Estimated by a model fitted to DFT

We ran ML-r²SCAN+rVV10 on P4/mbm Hf3Ge2(100) on P-6m2 WN(0001) and found that its interfacial work of separation is 4.41 J/m^2.